1. (116)-oriented Pd2AuZn5 surface in I4/mmm: ML-r²SCAN surface energy γ 1.17 J m-2
2. (31-1)-oriented Mg2TlSbN4 surface in Pc: ML-r2SCAN+rVV10 surface energy γ 1.55 J m-2
3. (203)-oriented La2MgAl surface in P4/mmm: ML-r²SCAN surface energy γ 0.93 J m-2
4. (001)-oriented CrIr8 surface in I4/mmm: ML-r²SCAN surface energy γ 3.02 J m-2
5. (011)-oriented Y13Cr3 surface in Amm2: ML-r²SCAN surface energy γ 1.08 J m-2
6. (010)-oriented Mg5Hg5Cl4O8 surface in Pna21: ML-r²SCAN surface energy γ 0.43 J m-2
7. Na2TaN2F in P-3m1, (01-12) surface: ML-r2SCAN+rVV10 surface energy γ 0.88 J m-2
8. (100)-oriented Cu8Mg4Ge4SbTe15 surface in Cm: ML-r²SCAN surface energy γ 0.31 J m-2
9. CuLuSnS4 in P4122, (110) surface: ML-r2SCAN+rVV10 surface energy γ 0.70 J m-2
10. (0001)-oriented Ti6Ge2C surface in P-3m1: ML-r²SCAN surface energy γ 1.95 J m-2
11. (131)-oriented BaF2 surface in Amm2: ML-r²SCAN surface energy γ 0.45 J m-2
12. K2BiWO4(PO4) in Ibca, (001) face: ML-r²SCAN surface energy γ 0.36 J m-2